# Machine-learning estimates

[ML-r²SCAN+rVV10] NaBr (110)/RbHoSe2 (0001) (remark: this method failed a lab check): work of separation = 0.2 J/m²
[ML-r²SCAN with hybrid band edges] 4H-SiC covered by Ba0.6Si0.4O1.4 (remark: a learned potential made the glass; this method failed a lab check): electron barrier = 1.1 eV